These notes report only estimates from a machine-learned model of what the named methods would give, not calculations or measurements. Some random noise has been added.

ML-predicted hybrid DFT (HSE06) pair binding energy (> 0 is attractive) for neutral defects for Sc on W's site next to interstitial vanadium in 2H-WSe2 (P63/mmc): about 2.1 eV.
Here the Eb for neutral defects (positive means attraction) for a Ni–Ti defect pair (Ni_i–Ti_i) in zinc blende boron monoarsenide is given by ML-predicted hybrid DFT (HSE06) as 1.1 eV.
The ML-predicted hybrid DFT (HSE06) functional places the pair binding energy for neutral defects (energy cost of separating the pair) for a Te–Pd defect pair (Te_O–Pd_Sn) in α-stannous oxide (P4/nmm) at 1.4 eV.
Within the ML-predicted hybrid DFT (HSE06) approximation, the binding energy Eb for neutral defects (> 0 is attractive) for interstitial F next to interstitial Pd in CuAu-I ordered InGaAs2 (P-4m2, an ordered alloy) takes the value about 0.81 eV.
For a system consisting of cobalt at a site normally held by W and a vacancy on the Se sublattice side by side in monolayer WSe2, the ML-predicted hybrid DFT (HSE06) defect-pair binding energy (all species neutral, positive for attraction) is 1.52 eV.
ML-predicted hybrid DFT (HSE06) puts the binding energy for neutral defects (> 0 is attractive) for the Se_O–Zn_i complex in rutile GeO2 at about 0.1 eV.
For a system consisting of a vacancy of O next to P on Y's site in cubic Y2O3 (Ia-3), the ML-predicted hybrid DFT (HSE06) E_bind (isolated defects minus complex) for neutral pair from neutral constituents is about 1.5 eV.
At the ML-predicted hybrid DFT (HSE06) level, the pairing energy for neutral defects (energy cost of separating the pair) for the N-Sb pair (N_O–Sb_Ti) in anatase (TiO2) is 2.6 eV.
In the case of Br on O's site next to C on O's site in HfSiO4 (I41/amd), the E_bind (positive if bound) for neutral pair from neutral constituents from ML-predicted hybrid DFT (HSE06) is 3.7 eV.
For P on O's site next to Ru on Cu's site in Cu2O (Pn-3m), the pair binding energy (energy cost of separating the pair) for neutral pair from neutral constituents at the ML-predicted hybrid DFT (HSE06) level of theory is 1.6 eV.
Q: What is the ML-predicted hybrid DFT (HSE06) binding energy (positive if they attract) (between neutral defects) for a Pd_i-Si_O pair in A-La2O3? A: 3.8 eV.
Q: What is the ML-predicted hybrid DFT (HSE06) binding energy (positive if they attract) (between neutral defects) for a pair made of the Ni interstitial and the Ni interstitial in tungstenite (tungsten disulfide) (P6_3/mmc)? A: about 0.6 eV.
The E$_{bind}$ for neutral pair from neutral constituents (isolated defects minus complex) that ML-predicted hybrid DFT (HSE06) assigns to interstitial Li next to interstitial Na in anatase TiO2 (I41/amd) is 1.14 eV.
As for Cr on Ge's site next to interstitial O in rutile GeO2 (P42/mnm), the E<sub>b</sub> (neutral defects, positive = bound) with ML-predicted hybrid DFT (HSE06) comes out at 1.3 eV.
At the ML-predicted hybrid DFT (HSE06) level, the binding energy (positive if they attract) (between neutral defects) for a C–Cu defect pair (C_{Hf}–Cu_{i}) in o-HfO2 (Pca21, orthorhombic) is about 2.3 eV.
Applied to the complex formed by the vanadium interstitial and a Si-on-O substitution in anatase TiO₂, ML-predicted hybrid DFT (HSE06) gives the binding energy (positive if they attract) (between neutral defects) as about 0.62 eV.
Estimated Eb (energy released on pairing) for neutral defects for the (Auᵢ + N(C)) complex in diamond (carbon) (ML-predicted hybrid DFT (HSE06)): about 4.2 eV.
With ML-predicted hybrid DFT (HSE06), the pairing energy (neutral defects, positive = bound) for the Cl–Pt complex (Cl_{O}–Pt_{Mg}) in magnesium oxide is 1.8 eV.
